Learned estimates of DFT results for known or invented materials

amorphous 70La2O3-30Al2O3 (mol%)
functional: ML-r2SCAN with HSE06's shift
remark: a learned potential made the glass; this method failed a lab check
estimated optical band gap (Tauc): 5.28 eV

amorphous Cr36Al36Ca28 oxynitride with 31% N
functional: ML-r2SCAN with HSE06's shift
remark: a learned potential made the glass; this method failed a lab check
estimated optical band gap (Tauc): 3.58 eV

amorphous 47.4ZrO2-47.4HfO2-5.3P2O5 (mol%)
functional: ML-r2SCAN with HSE06's shift
remark: a learned potential made the glass; this method failed a lab check
estimated optical band gap (Tauc): 5.26 eV

a-Al16Se44Te40
functional: ML-r2SCAN with HSE06's shift
remark: a learned potential made the glass; this method failed a lab check
estimated optical band gap (Tauc): 0.79 eV

amorphous Ta70Zr16Al8Si6 oxide
functional: ML-r2SCAN with HSE06's shift
remark: a learned potential made the glass; this method failed a lab check
estimated optical band gap (Tauc): 4.78 eV

amorphous 54.3Nb2O5-36.2B2O3-9.5CaO (mol%)
functional: ML-r2SCAN with HSE06's shift
remark: a learned potential made the glass; this method failed a lab check
estimated optical band gap (Tauc): 4.33 eV

amorphous Ge17Se41Te42
functional: ML-r2SCAN with HSE06's shift
remark: a learned potential made the glass; this method failed a lab check
estimated optical band gap (Tauc): 0.96 eV

amorphous 57SiO2-35.5ZrO2-7.5P2O5 (mol%)
functional: ML-r2SCAN with HSE06's shift
remark: a learned potential made the glass; this method failed a lab check
estimated optical band gap (Tauc): 5.87 eV

amorphous Si67Zr17Bi11P5 oxide
functional: ML-r2SCAN with HSE06's shift
remark: a learned potential made the glass; this method failed a lab check
estimated optical band gap (Tauc): 5.36 eV

a-Si0.89Al0.11O0.4N1.03
functional: ML-r2SCAN with HSE06's shift
remark: a learned potential made the glass; this method failed a lab check
estimated optical band gap (Tauc): 4.89 eV

amorphous 37.2La2O3-28.1Sc2O3-24.8WO3-9.9SiO2 (mol%)
functional: ML-r2SCAN with HSE06's shift
remark: a learned potential made the glass; this method failed a lab check
estimated optical band gap (Tauc): 4.50 eV

amorphous Ta51Hf38Co6Zn5 oxide
functional: ML-r2SCAN with HSE06's shift
remark: a learned potential made the glass; this method failed a lab check
estimated optical band gap (Tauc): 4.71 eV